Learned estimates of DFT results for possibly hypothetical materials:

Sc4B3MoN9 (P-1)
functional: ML-r2SCAN meta-GGA
cohesive energy Ec: 6.36 eV/atom

Ti5Al4ZnNi2Rh4 (P4/mmm)
functional: ML-r2SCAN meta-GGA
cohesive energy Ec: 5.14 eV/atom

PuOs3B2 (P6/mmm)
functional: ML-r2SCAN meta-GGA
cohesive energy Ec: 7.00 eV/atom

Pd12Cu3ScMg3Y5 (P-6m2)
functional: ML-r2SCAN meta-GGA
cohesive energy Ec: 4.52 eV/atom

C2H8F6CuNZr (P21/c)
functional: ML-r2SCAN+rVV10
cohesive energy Ec: 4.35 eV/atom

HgNi2S3 (Im-3m)
functional: ML-r2SCAN meta-GGA
cohesive energy Ec: 3.40 eV/atom

Sr11CaNb24O72 (Pm)
functional: ML-r2SCAN meta-GGA
cohesive energy Ec: 6.59 eV/atom

Ni3Zn9Ti9Zr2La (P-4m2)
functional: ML-r2SCAN meta-GGA
cohesive energy Ec: 3.82 eV/atom